At room temperature the ML-estimated stiffness coefficient C12 of Ce0.34Nd0.66O1.925 is approximately 114 GPa.
At room temperature the ML-estimated stiffness coefficient C12 of Ta0.44W0.56 is approximately 186 GPa.
At room temperature the ML-estimated stiffness coefficient C12 of Fe0.87Ni0.13 is approximately 132 GPa.